Machine-learning estimates, not calculations

With estimated HSE06, we obtain for a complex of an In_Ga substitution and interstitial F in β-Ga2O3 (remark: shallow levels aren't counted) a ε(+1/0) measured down from the conduction band edge of 3.7 eV.
Calculations on the Ba_La-Ca_La pair in hexagonal La2O3 with surrogate HSE06 yield a neutral binding energy of 0.68 eV.
With ML-estimated HSE06, we obtain for W replacing a Ga atom next to a F_i interstitial in wurtzite GaN (P63mc) an equilibrium binding energy at the valence band's top of 0.24 eV.
With estimated HSE06, we obtain for one Mg atom in place of a host B atom adjacent to substitutional La on the B site in cubic BN a pair binding energy (La_B(0) + Mg_B(-1) → La_B–Mg_B(-1)) of 0.12 eV.
With ML-estimated HSE06, we obtain for the C_Te-Cu_i pair in zinc-blende CdTe a reaction energy gain for C_Te(0) + Cu_i(+1) → C_Te–Cu_i(+1) of 0.46 eV.
Calculations on the Y_Ga-H_i complex in zinc-blende GaAs with estimated HSE06 yield a binding energy (positive if they attract) (Y_Ga(0) + H_i(+1) → Y_Ga–H_i(+1)) of 0.3 eV.
With ML-HSE06, we obtain for N at a site normally held by C adjacent to Na at an interstitial site in diamond a binding energy associated with N_C(+1) + Na_i(+1) → N_C–Na_i(+2) of -1.13 eV.
Calculations on a nearest-neighbor pair of Mg in place of one Zr atom and Ba in place of one Zr atom in monoclinic ZrO2 (P21/c) with ML-estimated HSE06 yield a binding energy evaluated at the conduction band's bottom of -0.26 eV.